Properties predicted by machine learning (not calculations)

ML-r2SCAN+U run on MgCaPdF6 [P-31c], (10-10) surface, from the bulk band edges finished: IP = 7.09 eV
ML-HSE06 run on CrFeP8O22(011) surface [No. 14], from the bulk band edges finished: IP = 7.37 eV
ML-r2SCAN run on BiGeTaO6(10-12) surface [No. 163], from the bulk band edges finished: IP = 6.64 eV
ML-r2SCAN run on YVO4(100) surface [No. 12], from the bulk band edges finished: IP = 8.42 eV
ML-r2SCAN+U run on BiCrTeO6 [P-31c], (0001) surface, from the bulk band edges finished: IP = 4.93 eV
ML-HSE06 run on Sc2CrF8(010) surface [No. 12], from the bulk band edges finished: IP = 5.65 eV
ML-HSE06 run on Ti6SeO12(21-34) surface [No. 148], from the bulk band edges finished: IP = 6.27 eV
ML-HSE06 run on LaGaF6(001) surface [No. 225], from the bulk band edges finished: IP = 11.37 eV
ML-HSE06 run on LiAgS [Cmme], (102) surface, from the bulk band edges finished: IP = 5.53 eV
ML-r2SCAN run on GaPO4 [I-4], (001) surface, from the bulk band edges finished: IP = 9.61 eV
ML-r2SCAN run on YBe3P3(14-50) surface [No. 148], from the bulk band edges finished: IP = 4.50 eV
ML-r2SCAN run on BaCaNdBiO6 [P-1], (111) surface, from the bulk band edges (remark: 4f levels left out) finished: IP = 5.78 eV
ML-r2SCAN run on Zn2Ti3O8(100) surface [No. 14], from the bulk band edges finished: IP = 6.87 eV
ML-r2SCAN run on Sr3MgO4(010) surface [No. 7], from the bulk band edges finished: IP = 3.73 eV
ML-r2SCAN+U run on FeAsMoO7 [C2/c], (010) surface, from the bulk band edges finished: IP = 8.36 eV
ML-HSE06 run on CuZn2InSe4 [I-42m], (101) surface, from the bulk band edges finished: IP = 5.87 eV